Estimates for ideal, clean interfaces

With surrogate r2SCAN+rVV10, we obtain for I4/mcm Mo2B(101) on Pm-3m ScPt3(100) a W_sep of 4.91 J/m².

With surrogate r2SCAN+rVV10, we obtain for Dy (101̄0) (P6₃/mmc) on a Be (0001) (P6₃/mmc) substrate a W_sep of 2.75 J/m².

Calculations on Fm-3m Rh2P(110) on Fm-3m NiSi2(110) with surrogate r2SCAN+rVV10 yield a W_sep of 3.27 J/m².

Calculations on Pt (111) (Fm3̄m) on an YCu₅ (101̄0) (P6/mmm) substrate with surrogate r2SCAN+rVV10 yield a W_sep of 4.57 J/m².